{"formula": "amorphous (Ta2O5)0.515(TiO2)0.485", "xc": "ML-r2SCAN with HSE06's shift", "remark": "a learned potential made the glass; this method failed a lab check", "predicted Tauc gap [eV]": 4.34}
{"formula": "amorphous In23P51Te26", "xc": "ML-r2SCAN with HSE06's shift", "remark": "a learned potential made the glass; this method failed a lab check", "predicted Tauc gap [eV]": 0.87}
{"formula": "amorphous Ge22Si23Ga7Te48", "xc": "ML-r2SCAN with HSE06's shift", "remark": "a learned potential made the glass; this method failed a lab check", "predicted Tauc gap [eV]": 0.77}
{"formula": "amorphous (Ta2O5)0.408(PbO)0.366(WO3)0.225", "xc": "ML-r2SCAN with HSE06's shift", "remark": "a learned potential made the glass; this method failed a lab check", "predicted Tauc gap [eV]": 4.12}
{"formula": "amorphous (La2O3)0.325(HfO2)0.596(WO3)0.079", "xc": "ML-r2SCAN with HSE06's shift", "remark": "a learned potential made the glass; this method failed a lab check", "predicted Tauc gap [eV]": 4.68}
{"formula": "amorphous Si0.93Al0.07O1.066N0.599", "xc": "ML-r2SCAN with HSE06's shift", "remark": "a learned potential made the glass; this method failed a lab check", "predicted Tauc gap [eV]": 5.46}
{"formula": "amorphous Hf48Pb48Si4 oxide", "xc": "ML-r2SCAN with HSE06's shift", "remark": "a learned potential made the glass; this method failed a lab check", "predicted Tauc gap [eV]": 3.26}
{"formula": "amorphous (Nb2O5)0.408(BaO)0.592", "xc": "ML-r2SCAN with HSE06's shift", "remark": "a learned potential made the glass; this method failed a lab check", "predicted Tauc gap [eV]": 4.75}
{"formula": "amorphous (Ta2O5)0.429(GeO2)0.571", "xc": "ML-r2SCAN with HSE06's shift", "remark": "a learned potential made the glass; this method failed a lab check", "predicted Tauc gap [eV]": 4.94}
{"formula": "amorphous Ta72Hf17Sc11 oxide", "xc": "ML-r2SCAN with HSE06's shift", "remark": "a learned potential made the glass; this method failed a lab check", "predicted Tauc gap [eV]": 4.74}
{"formula": "amorphous As27Te30Se43", "xc": "ML-r2SCAN with HSE06's shift", "remark": "a learned potential made the glass; this method failed a lab check", "predicted Tauc gap [eV]": 1.01}
{"formula": "amorphous Al54Zr30N16 oxynitride with 34% N", "xc": "ML-r2SCAN with HSE06's shift", "remark": "a learned potential made the glass; this method failed a lab check", "predicted Tauc gap [eV]": 3.73}
{"formula": "amorphous (Al2O3)0.365(TiO2)0.54(Nb2O5)0.095", "xc": "ML-r2SCAN with HSE06's shift", "remark": "a learned potential made the glass; this method failed a lab check", "predicted Tauc gap [eV]": 4.21}
{"formula": "amorphous Si89La7Ta4 oxynitride with 77% N", "xc": "ML-r2SCAN with HSE06's shift", "remark": "a learned potential made the glass; this method failed a lab check", "predicted Tauc gap [eV]": 4.09}
{"formula": "amorphous (ZrO2)0.796(Bi2O3)0.105(TiO2)0.099", "xc": "ML-r2SCAN with HSE06's shift", "remark": "a learned potential made the glass; this method failed a lab check", "predicted Tauc gap [eV]": 4.09}
{"formula": "amorphous La82Co12Hf6 oxide", "xc": "ML-r2SCAN with HSE06's shift", "remark": "a learned potential made the glass; this method failed a lab check", "predicted Tauc gap [eV]": 4.28}
{"formula": "amorphous Ba16As40S44", "xc": "ML-r2SCAN with HSE06's shift", "remark": "a learned potential made the glass; this method failed a lab check", "predicted Tauc gap [eV]": 2.00}
{"formula": "amorphous (SiO2)0.674(GeO2)0.274(B2O3)0.053", "xc": "ML-r2SCAN with HSE06's shift", "remark": "a learned potential made the glass; this method failed a lab check", "predicted Tauc gap [eV]": 6.11}
{"formula": "amorphous Zr0.64Al0.36O0.891N0.619", "xc": "ML-r2SCAN with HSE06's shift", "remark": "a learned potential made the glass; this method failed a lab check", "predicted Tauc gap [eV]": 3.41}
{"formula": "amorphous (Ta2O5)0.653(TiO2)0.264(HfO2)0.083", "xc": "ML-r2SCAN with HSE06's shift", "remark": "a learned potential made the glass; this method failed a lab check", "predicted Tauc gap [eV]": 4.47}
{"formula": "amorphous Ti0.72Si0.14Ta0.14O1.213N0.571", "xc": "ML-r2SCAN with HSE06's shift", "remark": "a learned potential made the glass; this method failed a lab check", "predicted Tauc gap [eV]": 3.26}
{"formula": "amorphous (Y2O3)0.234(ZrO2)0.403(SiO2)0.299(Ta2O5)0.065", "xc": "ML-r2SCAN with HSE06's shift", "remark": "a learned potential made the glass; this method failed a lab check", "predicted Tauc gap [eV]": 5.29}
{"formula": "amorphous (SiO2)0.65(CaO)0.31(ZrO2)0.04", "xc": "ML-r2SCAN with HSE06's shift", "remark": "a learned potential made the glass; this method failed a lab check", "predicted Tauc gap [eV]": 6.10}
{"formula": "amorphous (Nb2O5)0.307(SiO2)0.387(TiO2)0.28(Ta2O5)0.027", "xc": "ML-r2SCAN with HSE06's shift", "remark": "a learned potential made the glass; this method failed a lab check", "predicted Tauc gap [eV]": 4.32}
{"formula": "amorphous Hf32Sb6Se8S54", "xc": "ML-r2SCAN with HSE06's shift", "remark": "a learned potential made the glass; this method failed a lab check", "predicted Tauc gap [eV]": 2.44}
{"formula": "amorphous Hf0.6Al0.31Ba0.09O0.736N0.679", "xc": "ML-r2SCAN with HSE06's shift", "remark": "a learned potential made the glass; this method failed a lab check", "predicted Tauc gap [eV]": 3.47}
{"formula": "amorphous Sb23Ge13Te64", "xc": "ML-r2SCAN with HSE06's shift", "remark": "a learned potential made the glass; this method failed a lab check", "predicted Tauc gap [eV]": 0.57}
{"formula": "amorphous (BaO)0.65(ZrO2)0.35", "xc": "ML-r2SCAN with HSE06's shift", "remark": "a learned potential made the glass; this method failed a lab check", "predicted Tauc gap [eV]": 4.67}
{"formula": "amorphous (Ta2O5)0.351(HfO2)0.541(BaO)0.108", "xc": "ML-r2SCAN with HSE06's shift", "remark": "a learned potential made the glass; this method failed a lab check", "predicted Tauc gap [eV]": 4.87}
{"formula": "amorphous (SiO2)0.537(Al2O3)0.15(ZrO2)0.212(B2O3)0.1", "xc": "ML-r2SCAN with HSE06's shift", "remark": "a learned potential made the glass; this method failed a lab check", "predicted Tauc gap [eV]": 5.82}
{"formula": "amorphous (La2O3)0.389(MgO)0.611", "xc": "ML-r2SCAN with HSE06's shift", "remark": "a learned potential made the glass; this method failed a lab check", "predicted Tauc gap [eV]": 4.93}
{"formula": "amorphous (SiO2)0.919(Ta2O5)0.081", "xc": "ML-r2SCAN with HSE06's shift", "remark": "a learned potential made the glass; this method failed a lab check", "predicted Tauc gap [eV]": 5.73}